Rough figures, taken from calculations and perturbed at random

## monoclinic HfO2, Sn_Hf-H_i complex
approximate HSE06 results
charge-conserving binding energy for Sn_Hf(0) + H_i(+1) → Sn_Hf–H_i(+1): -0.36 eV

## monoclinic Ga2O3, In_Ga-O_i pair
approximate HSE06 results
binding energy (positive if they attract) (In_Ga(0) + O_i(+1) → In_Ga–O_i(+1)): -0.15 eV

## zinc-blende GaAs (F-43m), Cu substituting for Ga with the Sn-on-Ga substitution as its nearest neighbour
approximate HSE06 results
binding energy of the complex formed via Cu_Ga(-1) + Sn_Ga(+1) → Cu_Ga–Sn_Ga(0): 0.5 eV

## monoclinic ZrO2, nearest-neighbor pair of a missing oxygen atom and substitutional chlorine on the oxygen sublattice
approximate HSE06 results
association energy for Cl_O(+1) + v_O(0) → Cl_O–v_O(+1): -0.1 eV